Surrogate-model predictions

{"compound": "film of cubic calcium selenide (100) on rhombohedral KSmS₂(101̄4)", "method": "ML-r²SCAN+rVV10", "ideal work of separation [J m-2]": 0.94}
{"compound": "P-4m2 AlGaAs2(112) [zincblende (110)] on Pmc21 AlInN2(100) [wurtzite (11-20)]", "method": "ML-r²SCAN+rVV10", "ideal work of separation [J m-2]": 1.5}
{"compound": "In(101) on SrF2(110) (fluorite structure)", "method": "ML-r²SCAN+rVV10", "remark": "this method failed a lab check: a work of adhesion's change between two substrates", "ideal work of separation [J m-2]": 0.34}
{"compound": "Na(110) on ScPO4(100) (zircon structure)", "method": "ML-r²SCAN+rVV10", "remark": "this method failed a lab check: a work of adhesion's change between two substrates", "ideal work of separation [J m-2]": 0.65}
{"compound": "film of fcc nickel(100) on tetragonal PaAs₂(001)", "method": "ML-r²SCAN+rVV10", "ideal work of separation [J m-2]": 3.21}
{"compound": "Fm-3m Be2C(111) on Pn-3m SiC2N4(111)", "method": "ML-r²SCAN+rVV10", "ideal work of separation [J m-2]": 1.24}
{"compound": "interface between lead(111) and α-MoB-structured tungsten monoboride (112)", "method": "ML-r²SCAN+rVV10", "remark": "this method has passed no lab check, and failed one on pairs that react", "ideal work of separation [J m-2]": 1.55}
{"compound": "Fm-3m RbI(100) on I41/amd SrCu2O2(100)", "method": "ML-r²SCAN+rVV10", "ideal work of separation [J m-2]": 0.53}
{"compound": "film of orthorhombic calcium zirconate (001) on cubic zinc selenide (110)", "method": "ML-r²SCAN+rVV10", "ideal work of separation [J m-2]": 0.99}
{"compound": "film of antiperovskite Ti₃InN(110) on cubic platinum diphosphide (100)", "method": "ML-r²SCAN+rVV10", "remark": "this method failed a lab check: work of separation", "ideal work of separation [J m-2]": 3.9}
{"compound": "film of rutile ruthenium dioxide (101) on orthorhombic InGaN₂(100) [wurtzite (11-20)]", "method": "ML-r²SCAN+rVV10", "remark": "this method failed a lab check: work of separation", "ideal work of separation [J m-2]": 1.81}
{"compound": "P63/mmc Tb(0001) on Fm-3m NbC(100)", "method": "ML-r²SCAN+rVV10", "ideal work of separation [J m-2]": 2.84}
{"compound": "film of orthorhombic scandium monogermanide (010) on hexagonal AuSn(101̄0)", "method": "ML-r²SCAN+rVV10", "ideal work of separation [J m-2]": 1.49}
{"compound": "film of rhombohedral molybdenum diboride (101̄4) on orthorhombic silver sulfate (011)", "method": "ML-r²SCAN+rVV10", "remark": "this method failed a lab check: work of separation", "ideal work of separation [J m-2]": 1.54}
{"compound": "P213 RhSi(110) on Pbam Ru5Si3(110)", "method": "ML-r²SCAN+rVV10", "ideal work of separation [J m-2]": 3.66}
{"compound": "film of orthorhombic Ru₂Si(010) on C15 YPt₂(100)", "method": "ML-r²SCAN+rVV10", "ideal work of separation [J m-2]": 3.43}
{"compound": "Ag(001) on Sn-ended Zr2SnC(0001) (211 MAX structure)", "method": "ML-r²SCAN+rVV10", "remark": "this method has passed no lab check, and failed one on pairs that react", "ideal work of separation [J m-2]": 2.01}
{"compound": "interface between rhenium(0001) and sinoite-structured disilicon dinitride oxide (110)", "method": "ML-r²SCAN+rVV10", "remark": "this method failed its lab check", "ideal work of separation [J m-2]": 2.28}
{"compound": "interface between strontium(001) and TiSi-terminated Mn5Si3-structured pentatitanium trisilicide (0001)", "method": "ML-r²SCAN+rVV10", "remark": "this method has passed no lab check, and failed one on pairs that react", "ideal work of separation [J m-2]": 1.74}
{"compound": "film of trigonal Sb₂Te(0001) on cubic aluminum phosphide (110)", "method": "ML-r²SCAN+rVV10", "remark": "this method failed a lab check: work of separation", "ideal work of separation [J m-2]": 0.41}
{"compound": "film of tetragonal SrNb₄O₆(001) on tetragonal Ti₅Si₄(001)", "method": "ML-r²SCAN+rVV10", "ideal work of separation [J m-2]": 1.87}
{"compound": "film of fcc copper(110) on monoclinic tantalum diantimonide (201̄)", "method": "ML-r²SCAN+rVV10", "ideal work of separation [J m-2]": 2.2}
{"compound": "film of body-centered tetragonal indium(101) on rhombohedral ferric oxide (0001)", "method": "ML-r²SCAN+rVV10", "remark": "this method failed a lab check: work of separation", "ideal work of separation [J m-2]": 1.36}
{"compound": "film of tetragonal lead chlorofluoride (001) on tetragonal magnesium fluoride (100)", "method": "ML-r²SCAN+rVV10", "ideal work of separation [J m-2]": 0.23}